Values estimated by a neural network for possibly hypothetical materials (not simulated directly):

HfCo2Ge2 (space group I4/mmm) was studied in ML-r²SCAN, where its ω_max equals 341 1/cm.
Within ML-r²SCAN, Ga3TaSi2 (space group Cmmm) is found to have a magnetization M of 0.000 Bohr magnetons per atom.
Within ML-r²SCAN, tetragonal TaInNi intermetallic (space group P4/nmm) is found to have an estimated energy gap including spin-orbit interaction of 0.00 eV.
Within ML-r²SCAN+rVV10 shifted to the HSE06 gap, monoclinic C11H8BrP3O (space group Cc) is found to have a refractive index at 589 nm of 1.98.